P41212 TeO2(100) on Pnma Mg2SiO4(010)
functional: ML-r2SCAN+rVV10
remark: this method failed a lab check
separation work: 1.09 J/m^2

hexagonal Ta2GaC(0001)/cubic Cu(100), fit 2
functional: ML-r2SCAN+rVV10
remark: this method failed a lab check
separation work: 4.42 J/m^2

SiC(100) (F-43m)/orthorhombic LaGaO3(100)
functional: ML-r2SCAN+rVV10
remark: this method failed a lab check
separation work: 3.27 J/m^2

orthorhombic La2TiO5(001)/orthorhombic BiVO4(010)
functional: ML-r2SCAN+rVV10
remark: this method failed a lab check
separation work: 1.16 J/m^2

monoclinic Ni3Sn4(001)/cubic Bi4Si3O12(110)
functional: ML-r2SCAN+rVV10
remark: this method failed a lab check
separation work: 0.91 J/m^2

orthorhombic Na2PtO2(001)/rhombohedral RbLaO2(10-14), fit 2
functional: ML-r2SCAN+rVV10
remark: this method failed a lab check
separation work: 0.74 J/m^2

tetragonal InGaP2(001) [zincblende (100)]/cubic Na2O(111)
functional: ML-r2SCAN+rVV10
remark: this method failed a lab check
separation work: 1.06 J/m^2

cubic Nb(100)/cubic ZrRu(110)
functional: ML-r2SCAN+rVV10
remark: this method failed a lab check
separation work: 3.82 J/m^2